Calculated results with some random noise added

Compound; Symmetry; Case; Theory; Remark; Result
fcc aluminum; -; diffusion of interstitial He; approximate DFT (r2SCAN); -; Em (3D) 0.61 eV
cuprite copper(I) oxide; -; diffusion of interstitial C, neutral charge state; approximate hybrid DFT (HSE06); In r2SCAN the search met a form with two or more host atoms on other elements' sites, 1.3 eV under the path's top; Em (3D) 2.38 eV
bulk 2H-tungsten disulphide; -; diffusion of interstitial Ar, neutral charge state; approximate DFT (r2SCAN); r2SCAN's barrier changed by -0.38 eV from the smaller supercell to the larger, so it may not be converged in the cell's size; (0 0 1) in-plane migration barrier 1.43 eV
wurtzite zinc(II) oxide; -; Zn-vacancy-assisted migration of Zn-site Ga, 1- charge state; approximate hybrid DFT (HSE06); -; (0 0 1) in-plane migration barrier 1.57 eV
bixbyite indium(III) oxide; -; diffusion of interstitial S, 2+ charge state; approximate hybrid DFT (HSE06); -; Em (3D) 1.39 eV
zincblende boron nitride; -; diffusion of interstitial Zn, neutral charge state; approximate DFT (r2SCAN); At the highest saddle the closed shell isn't the lowest electronic state; Em (3D) 4.79 eV
zincblende aluminum arsenide; -; As-vacancy-assisted migration of As-site N, 1- charge state; approximate DFT (r2SCAN); -; Em (3D) 1.69 eV
Si2N2O; Cmc21; Ar migration by the interstitial mechanism, orthorhombic, charge 0; approximate hybrid DFT (HSE06); -; barrier to migration in the [0 0 1] direction 1.14 eV
orthorhombic yttrium trifluoride; -; diffusion of interstitial O, 2- charge state; approximate hybrid DFT (HSE06); -; (1 0 0) in-plane migration barrier 0.66 eV
LaAlO3; R-3c; Ge migration by the interstitial mechanism, rhombohedral, charge 0; approximate DFT (r2SCAN); r2SCAN's barrier changed by -0.39 eV from the smaller supercell to the larger, so it may not be converged in the cell's size; Em (3D) 1.8 eV
Y3Al5O12; Ia-3d; As migration by the interstitial mechanism, garnet, charge -1; approximate DFT (r2SCAN); "In r2SCAN a form with the displaced host atom further from the guest, or the host further rearranged, lies up to 0.4 eV below the lowest compact form; The lowest form's or the saddle's largest moves, in the smaller cell and then in HSE06, add up to over 0.8 Å, so HSE06's value is less sure"; Em (3D) 1.18 eV
bulk 2H-tungsten diselenide; -; diffusion of interstitial Sb, neutral charge state, unpaired electrons: 1; approximate DFT (r2SCAN); r2SCAN's barrier changed by -0.13 eV from the smaller supercell to the larger, so it may not be converged in the cell's size; (0 0 1) in-plane migration barrier 0.66 eV
BeO; P63mc; Zn migration by the vacancy mechanism, wurtzite, on Be's site, paired with a vacancy of Be, charge -2; approximate hybrid DFT (HSE06); -; (0 0 1) in-plane migration barrier 1.95 eV
zincblende zinc sulphide; -; diffusion of interstitial Ta, 4+ charge state, unpaired electrons: 1; approximate DFT (r2SCAN); In r2SCAN a form with the displaced host atom further from the guest, or the host further rearranged, lies up to 0.2 eV below the lowest compact form; Em (3D) 1.29 eV
tetragonal stannous oxide; -; diffusion of interstitial Cl, 1+ charge state; approximate hybrid DFT (HSE06); -; (0 0 1) in-plane migration barrier 0.74 eV
WC-type tantalum mononitride; -; Ta-vacancy-assisted migration of Ta-site Ga; approximate DFT (r2SCAN); -; (0 0 1) in-plane migration barrier 3.5 eV
Si3N4; P63/m; Ag migration by the interstitial mechanism, β-phase, charge +1; approximate hybrid DFT (HSE06); -; barrier to migration in the [0 0 1] direction 0.08 eV
polar orthorhombic hafnia; -; diffusion of interstitial Co, neutral charge state, unpaired electrons: 1; approximate DFT (r2SCAN); -; barrier to migration in the [0 0 1] direction 2.06 eV